ML estimates for possibly hypothetical materials.

[ML-r2SCAN+rVV10 with HSE06 band edges] cubic gallium antimonide (110) on rhombohedral RbDyO2(10-14) (remark: 4f levels left out): valence band lineup (GaSb measured from RbDyO2) = 2.15 eV